Estimates, from a fitted model

# ML-estimated bandgap [eV]; ML-estimated Debye temperature [K]; ML-estimated formation energy [eV per atom]; ML-estimated total thermal conductivity [W/(cm K)]; ML-estimated bulk modulus [GPa]
AgSbSe₁.₉₆Rh₀.₀₄: 0.85 179 -0.21 0.0042 46.1
cubic Ca₀.₃Sr₀.₇F₂ (Fm-3m): 10.74 400 -4.22 0.037 72
CoH₄I₂O₈: 3.19 281 -0.76 0.011 30.7
Mo0.2W0.8S2: 2.08 272 -0.91 0.8 57
SrAl2S4: 4.96 337 -1.74 0.023 41.8
HfNa₂O₆Te: 3.63 527 -2.33 0.035 140
Cd₀.₄₇Zn₀.₅₃Se: 2.11 221 -0.78 0.035 58
CdHgMnSe₄: 1.27 163 -0.50 0.0077 37.2
Na₀.₆Cs₀.₄MgH₂C₃O₇: 4.51 382 -1.66 0.018 36.2
Zn0.9Hg0.1S: 2.86 308 -0.95 0.033 75
Sc2O1.2Te1.8: 0.92 263 -2.37 0.029 56
CuTi₁.₅₄Co₀.₄₆S₄: 0.36 363 -1.12 0.011 91
Ce₃Mo₀.₉₄W₀.₀₆O₇: 1.98 379 -3.33 0.018 114
ClOP: 4.92 197 -1.25 0.032 9.6
Ge4Ag10O13: 1.75 212 -0.94 0.013 81
Ge₃Li₂S₈Zn: 3.25 298 -0.79 0.020 34.0
AsEuLi: 0.87 272 -1.20 0.028 42.7
Au3Sb0.8Cr0.2S3: 1.64 125 -0.17 0.0050 35.2
As₂F₁₂O₂SSe₃: 3.37 178 -1.74 0.0071 12.6
Cs₂SnI₂.₅Cl₃.₅: 2.37 114 -1.46 0.0051 10.3
Al₅Bi₄GeS₁₂: 1.69 231 -0.86 0.009 34.6
Na0.3K0.7NO2: 3.23 259 -0.98 0.015 20.3
Al₃O₁₇P₃V₂: 3.21 467 -2.78 0.039 36.4
Eu₆Ge₅S₁₃Te: 1.91 239 -1.45 0.012 43.5